At the ML-HSE level, PbSiF6 in R-3m, rhombohedral shows an optical dielectric constant of 2.5.
At the ML-r2SCAN+rVV10 level, Mg4Bi3 in I-43d shows a modulus of elasticity in shear of 11 GPa.
At the ML-r2SCAN+rVV10 level, O10H8N14Ra in P2/m shows a hole effective mass of 15 m_0.
At the ML-r2SCAN+rVV10 with HSE06 band edges level, single-layer MoTe2 supported on IrO2(110) (remark: this method failed a lab check) shows an n-SBH of 1.3 eV.
According to ML-r2SCAN+rVV10, the (0001) surface of YAlSe3 in R-3 has an IP of 6.9 eV.
At the ML-r2SCAN+rVV10 level, Ba2SnO4(001) [I4/mmm] covered by PbTe(110) [Fm-3m] (remark: this method failed a lab check) shows an interfacial work of separation of 0.5 J/m^2.
According to ML-r²SCAN, Ti15V3Ga16Co2Ru in R3m, rhombohedral has a modulus of elasticity in shear of 81 GPa.
At the ML model of the study of a defect (r2SCAN+rVV10, against HSE06's band edges) level, Sn replacing S (Sn_S) in lead sulfide PbS in Pnma, orthorhombic (remark: further charges may be stable) shows a defect formation energy for a midgap Fermi level, minimized over the allowed atomic chemical potentials of 1.6 eV.
According to ML-r2SCAN+rVV10 with HSE06 band edges, I41/a AgTcO4(001) on Fm-3m AgCl(100) has a valence band lineup (AgTcO4 measured from AgCl) of -1.2 eV.
According to ML-HSE06+SOC, Hg0.5Zn0.5Te/MgTe on CdTe(001) (remark: this method failed a lab check) has a conduction band lineup (MgTe measured from Hg0.5Zn0.5Te) of 1.4 eV.
At the ML-r2SCAN+rVV10 level, single-layer Sb2Te3 supported on Pt3Sn(111) shows an ideal work of separation (unrelaxed) of 1.3 J/m^2.
At the ML-r²SCAN level, intermetallic YMg2Al in P4/mmm, tetragonal shows a formation enthalpy of -0.2 eV per atom.
At the ML-r2SCAN+U level, SrFe7Mo3C2O24 in C2/c, monoclinic shows a formation enthalpy of -1.8 eV per atom.
According to ML-r2SCAN+rVV10, the tin phosphide SnP2 in P21/c, monoclinic has a CBM effective mass of 0.4 m_0.
According to ML-r²SCAN, GeBiAs2Pb8 in P63mc, hexagonal has a plasma frequency of 2.7 eV.
At the ML-r2SCAN+rVV10 level, MoC(11-20) [P-6m2] covered by TiTc(110) [Pm-3m] (remark: this method failed a lab check) shows an interfacial work of separation of 5.4 J/m^2.